Surrogate-model predictions

estimated HSE06 run on LiO3Ta (R3c, rhombohedral), arsenic diffusing interstitially, rhombohedral, +5 charge state finished: migration barrier = 3.21 eV
ML-predicted r²SCAN run on NTi, diffusion of the Be_N-V_N complex finished: migration barrier = 4.19 eV
surrogate HSE06 run on β-Ga2O3 (C2/m, monoclinic), sulfur–boron defect pair (S_O–B_Ga) (remark: shallow levels aren't counted) finished: (+2/0) thermodynamic transition level above the valence band edge = 1.75 eV
surrogate HSE06 run on tungstenite (S2W) (P63/mmc, hexagonal), molybdenum–boron defect pair (Mo_W–B_W) (remark: shallow levels aren't counted) finished: (-2/-3) thermodynamic transition level above the valence band edge = 1.26 eV